Machine-learning estimates, not calculations

MoN(10$\bar{1}$1) on top of Pd$_4$Se(100) | estimated r2SCAN+rVV10 | W$_{sep}$ 3.12 J/m2
Hf$_3$AlN(010) on top of SrGa$_4$O$_7$(100) | estimated r2SCAN+rVV10 (remark: this method failed a lab check: work of separation) | W$_{sep}$ 3.78 J/m2
CaS(100) on top of CsF(100) | estimated r2SCAN+rVV10 | W$_{sep}$ 0.68 J/m2
TmTl(111) on top of LaZn$_5$(11$\bar{2}$1) | estimated r2SCAN+rVV10 | W$_{sep}$ 2.14 J/m2
TaGe$_2$(10$\bar{1}$0) on top of FeP$_2$(010) | estimated r2SCAN+rVV10 (remark: this method failed a lab check: work of separation) | W$_{sep}$ 2.69 J/m2
Pr$_2$O$_2$Se(01$\bar{1}$1) on top of RbTmS$_2$(10$\bar{1}$1) | estimated r2SCAN+rVV10 | W$_{sep}$ 0.8 J/m2
NbO(100) on top of Zr$_5$Ge$_3$(10$\bar{1}$0) | estimated r2SCAN+rVV10 | W$_{sep}$ 3.44 J/m2
Zr(10$\bar{1}$0) on top of MgH$_2$(110) | estimated r2SCAN+rVV10 (remark: this method failed a lab check: work of separation) | W$_{sep}$ 2.27 J/m2
K$_2$O(110) on top of Mg$_2$Si(110) | estimated r2SCAN+rVV10 | W$_{sep}$ 1.45 J/m2
Pnma NiSi(011) on Pm-3m TmAu(100) | estimated r2SCAN+rVV10 | W$_{sep}$ 3.43 J/m2
Sc$_3$InN(110) on top of AgLaOS(001) | estimated r2SCAN+rVV10 (remark: this method failed a lab check: work of separation) | W$_{sep}$ 2.7 J/m2
WC(11$\bar{2}$0) on top of Zr$_3$GeO$_8$(101) | estimated r2SCAN+rVV10 (remark: this method failed a lab check: work of separation) | W$_{sep}$ 2.43 J/m2
I4/mmm TaNi2(112) on I4/mmm SnF4(001) | estimated r2SCAN+rVV10 (remark: this method failed a lab check: work of separation) | W$_{sep}$ 1.89 J/m2
YMg(100) on top of Be(0001) | estimated r2SCAN+rVV10 | W$_{sep}$ 2.7 J/m2
Fm-3m TaC(100) on Fm-3m Ag(100) | estimated r2SCAN+rVV10 | W$_{sep}$ 1.74 J/m2
V(110) on top of PbTi$_3$O$_7$(001) | estimated r2SCAN+rVV10 (remark: this method failed a lab check: work of separation) | W$_{sep}$ 3.11 J/m2
Co$_2$Si(100) on top of Bi$_2$Se$_3$(0001) | estimated r2SCAN+rVV10 (remark: this method failed a lab check: work of separation) | W$_{sep}$ 1.92 J/m2
rhombohedral GeTe(11$\bar{2}$0) on top of PbSe(100) | estimated r2SCAN+rVV10 | W$_{sep}$ 0.44 J/m2
Fd-3m Ge(110) on I-42d CuInSe2(110) | estimated r2SCAN+rVV10 | W$_{sep}$ 1.55 J/m2
LaS(100) on top of Ir(111) | estimated r2SCAN+rVV10 | W$_{sep}$ 2.89 J/m2
NbSb$_2$(10$\bar{1}$) on top of Nd(0001) | estimated r2SCAN+rVV10 | W$_{sep}$ 2.1 J/m2
HgF$_2$(111) on top of SrSb$_2$O$_6$(11$\bar{2}$0) | estimated r2SCAN+rVV10 | W$_{sep}$ 1.82 J/m2
SnTe(110) on top of HfGeTe$_4$(010) | estimated r2SCAN+rVV10 | W$_{sep}$ 0.23 J/m2
Nb$_6$C$_5$(11$\bar{1}$) on top of Pb(111) | estimated r2SCAN+rVV10 | W$_{sep}$ 2.07 J/m2
AlGaN$_2$(100) [wurtzite (11-20)] on top of MnTiO$_3$(01$\bar{1}$2) | estimated r2SCAN+rVV10 | W$_{sep}$ 3.17 J/m2
MoSi$_2$(110) on top of CaAg(010) | estimated r2SCAN+rVV10 | W$_{sep}$ 2.03 J/m2
Cu(110) on top of NaErS$_2$(10$\bar{1}$4) | estimated r2SCAN+rVV10 (remark: this method failed a lab check: work of separation) | W$_{sep}$ 1.18 J/m2
TaC(100) on top of HfSe$_3$(101) | estimated r2SCAN+rVV10 (remark: this method failed a lab check: work of separation) | W$_{sep}$ 0.96 J/m2
CaSc$_2$O$_4$(100) on top of BP(111)B | estimated r2SCAN+rVV10 | W$_{sep}$ 1.01 J/m2
Pd$_4$S(100) on top of SrMg$_2$As$_2$(0001) | estimated r2SCAN+rVV10 (remark: this method failed a lab check: work of separation) | W$_{sep}$ 2.12 J/m2
TiAl$_3$(001) on top of BaNb$_4$O$_6$(001) | estimated r2SCAN+rVV10 | W$_{sep}$ 1.96 J/m2
Pm-3m PdCu3(100) on Pca21 PtGeSe(010) | estimated r2SCAN+rVV10 (remark: this method failed a lab check: work of separation) | W$_{sep}$ 1.93 J/m2